Estimates, from a fitted model

For each compound: ML-estimated atomic volume Ω [Å³/atom]; ML-estimated heat of formation [eV/atom]; ML-estimated bulk modulus K [GPa]
BOF | 11.2 -2.8 15.9
YbI2 | 42 -1.7 17.0
Zn3Ba2Se6O18 | 15.4 -1.6 38.7
Al2Cu3O6 | 9.7 -2.0 156
YbSr2B2ClO6 [#11] | 14.2 -3.2 84
C10H8As2Br2N2Cr | 14.3 0.01 12.6
Cu5K2Ge4O14 | 13.1 -1.5 57
Sm2La | 34 -0.04 34.3
Cu2SrSi2O7 | 12.6 -2.5 83
LiV3H6S2O14 | 9.8 -1.7 46.5
Hf3Co2Ge3 [Cmcm] | 16.0 -0.71 160
Rb2PO3Cl | 20 -2.5 26.5
MnLi3SrAs3 | 19.8 -0.80 42.3
Na3Sm3As4O16 | 13.4 -2.5 88
W3C9S22 [#147] | 24 0.00 9.9
RuTlLu2O6 [#14] | 12.8 -2.5 151